Estimates, from a fitted model

compound | ML-estimated forbidden gap [eV]
In1.91Ag0.09Se3 is 1.48
Ga0.8In0.2Ag1.75Sb5.75Se11 is 1.01
Nd6NiSi2S14 is 2.04
Pr2TeSe2 is 1.70
GaZn3KTe5 is 1.68
LaAsP2O9 is 6.40
FeK2Si3Se8 is 2.06
magnesium germanium arsenide is 1.49
Ag3SbTe3 is 1.04
Na2CdSi2S6 is 3.26
ReOSe (P-1) is 1.00
Cu0.85Mn1.15O is 1.91
PbSr2CO5 is 3.85
Ga0.91In0.09Se is 1.98
Ca2.3Fe0.7CoSe4O12 is 2.92
La2Al0.33SbS2.5Se2.5 is 1.49
LuGdS3 is 2.30
Rb1.8Na0.2PbO3 is 2.17
tetragonal AlCu0.96Ag0.04Se2 (I-42d) is 2.67
TmErO3 is 5.83
In2Ge2Mo2SO15 is 3.65
Ga1.6Al0.4Se3 is 2.47
AgHgPSe4 is 1.73
KTe2Ga is 1.65
RuCrYb2O6 is 1.12
GaAs0.8Sb0.2 is 0.96
MnBiS3 is 1.01
MgCs2Se8Si3 is 2.90
DyCoB5O10 is 3.99
In0.53Ga0.37Al0.1As0.94P0.06 is 1.02
BaPr2ZnO5 (I4/mcm) is 4.45
ZnDy3Na3K6Cl20 is 6.04